Estimates for ideal, clean interfaces

Formula & Functional & Remark & Work of separation (WoS) [J m⁻²] \\
\hline
cubic TbZn (111)/cubic Li$_{2}$O (111) & surrogate r2SCAN+rVV10 & this method failed a lab check: work of separation & 0.9 \\
trigonal Tm$_{2}$O$_{2}$S (0001)/rhombohedral Sb$_{2}$Te$_{3}$ (0001) & surrogate r2SCAN+rVV10 & - & 0.3 \\
Fm-3m Ac(111) on I4/mcm SrS2(112) & surrogate r2SCAN+rVV10 & this method failed a lab check: work of separation & 2.4 \\
rhombohedral LaAlO$_{3}$ (10$\bar{1}$4)/rhombohedral Cr$_{2}$O$_{3}$ (01$\bar{1}$2) & surrogate r2SCAN+rVV10 & - & 1.4 \\